ML-r²SCAN predicts that amorphous Al71Mg13La10Hf6 oxide (remark: a learned potential made the glass) has a dielectric constant κ (static) of 11.1.
ML-r²SCAN predicts that amorphous La46Zr36Ba18 oxide (remark: a learned potential made the glass) has a dielectric constant κ (static) of 22.2.
ML-r²SCAN gives amorphous La2O3–Nb2O5 (62 mol% La2O3, 38 mol% Nb2O5) (remark: a learned potential made the glass) a dielectric constant κ (static) of 23.4.
ML-r²SCAN gives amorphous Ti68B32 oxide (remark: a learned potential made the glass) a dielectric constant κ (static) of 18.6.
ML-r²SCAN gives amorphous In2O3-SiO2-SnO2 (molar ratio 77:14.2:8.8) (remark: a learned potential made the glass) a dielectric constant κ (static) of 15.2.
ML-r²SCAN gives amorphous Te70Ge24W6 oxide (remark: a learned potential made the glass) a dielectric constant κ (static) of 17.9.
ML-r²SCAN gives amorphous La2O3–ZrO2–Ta2O5 (30.4 mol% La2O3, 51.9 mol% ZrO2, 17.8 mol% Ta2O5) (remark: a learned potential made the glass) a dielectric constant κ (static) of 23.1.
ML-r²SCAN gives amorphous TeO2–ZrO2–HfO2–Al2O3 (36.6 mol% TeO2, 31.2 mol% ZrO2, 24.7 mol% HfO2, 7.5 mol% Al2O3) (remark: a learned potential made the glass) a dielectric constant κ (static) of 16.9.
ML-r²SCAN gives amorphous La50Se50 (remark: a learned potential made the glass) a dielectric constant κ (static) of 20.0.
ML-r²SCAN gives amorphous Al2O3–TiO2–HfO2 (46 mol% Al2O3, 33.6 mol% TiO2, 20.4 mol% HfO2) (remark: a learned potential made the glass) a dielectric constant κ (static) of 13.8.
ML-r²SCAN gives amorphous ZrO2–Bi2O3–TiO2 (64.3 mol% ZrO2, 19 mol% Bi2O3, 16.7 mol% TiO2) (remark: a learned potential made the glass) a dielectric constant κ (static) of 25.6.
ML-r²SCAN predicts that amorphous In48La30Te22 oxide (remark: a learned potential made the glass) has a dielectric constant κ (static) of 18.4.
ML-r²SCAN gives amorphous Ta2O5-Ga2O3 (molar ratio 96:4) (remark: a learned potential made the glass) a dielectric constant κ (static) of 18.5.
ML-r²SCAN predicts that amorphous B31C13N26Si30 (mass density 2.659 g cm⁻³) (remark: a learned potential made the glass) has a dielectric constant κ (static) of 12.9.
ML-r²SCAN gives amorphous Si81Al15Sc4 oxynitride with 50% N (remark: a learned potential made the glass) a dielectric constant κ (static) of 7.31.
ML-r²SCAN predicts that amorphous HfO2-SnO2 (molar ratio 51:49) (remark: a learned potential made the glass) has a dielectric constant κ (static) of 16.5.
ML-r²SCAN gives amorphous H41N37Si22 (mass density 2.417 g cm⁻³) (remark: a learned potential made the glass) a dielectric constant κ (static) of 6.06.
ML-r²SCAN predicts that amorphous CaO–GeO2–P2O5–B2O3 (70.3 mol% CaO, 19.8 mol% GeO2, 5.5 mol% P2O5, 4.4 mol% B2O3) (remark: a learned potential made the glass) has a dielectric constant κ (static) of 10.9.
ML-r²SCAN gives amorphous Ta0.88Sc0.12O0.95N0.95 (remark: a learned potential made the glass) a dielectric constant κ (static) of 25.7.
ML-r²SCAN gives amorphous Mg0.68Hf0.32O1.15N0.11 (remark: a learned potential made the glass) a dielectric constant κ (static) of 14.2.
ML-r²SCAN gives amorphous Si93Co7 oxide (remark: a learned potential made the glass) a dielectric constant κ (static) of 3.95.
ML-r²SCAN predicts that amorphous SiO2–Al2O3–HfO2 (59.4 mol% SiO2, 29 mol% Al2O3, 11.6 mol% HfO2) (remark: a learned potential made the glass) has a dielectric constant κ (static) of 6.48.
ML-r²SCAN gives amorphous Y2O3–ZrO2–La2O3 (34.1 mol% Y2O3, 48.5 mol% ZrO2, 17.4 mol% La2O3) (remark: a learned potential made the glass) a dielectric constant κ (static) of 21.9.
ML-r²SCAN predicts that amorphous SiO2–CaO–TiO2 (62 mol% SiO2, 22 mol% CaO, 16 mol% TiO2) (remark: a learned potential made the glass) has a dielectric constant κ (static) of 7.6.
ML-r²SCAN gives amorphous Sc29Zr29Nb22Y20 oxide (remark: a learned potential made the glass) a dielectric constant κ (static) of 22.6.
ML-r²SCAN gives amorphous In2O3–ZnO–WO3–Ga2O3 (24.4 mol% In2O3, 46.2 mol% ZnO, 25.6 mol% WO3, 3.8 mol% Ga2O3) (remark: a learned potential made the glass) a dielectric constant κ (static) of 15.4.
ML-r²SCAN predicts that amorphous Al66Si34 oxide (remark: a learned potential made the glass) has a dielectric constant κ (static) of 6.75.
ML-r²SCAN predicts that amorphous Se80Bi9Sn6In5 (remark: a learned potential made the glass) has a dielectric constant κ (static) of 15.2.
ML-r²SCAN predicts that amorphous Si0.88Mg0.12O1.46N0.28 (remark: a learned potential made the glass) has a dielectric constant κ (static) of 5.19.
ML-r²SCAN gives amorphous As35Ge5Te60 (remark: a learned potential made the glass) a dielectric constant κ (static) of 25.1.
ML-r²SCAN gives amorphous B56N40H4 at 2.924 g/cm³ (remark: a learned potential made the glass) a dielectric constant κ (static) of 9.8.
ML-r²SCAN predicts that amorphous BaO–Nb2O5–La2O3–SiO2 (57.3 mol% BaO, 26.7 mol% Nb2O5, 6.7 mol% La2O3, 9.3 mol% SiO2) (remark: a learned potential made the glass) has a dielectric constant κ (static) of 15.1.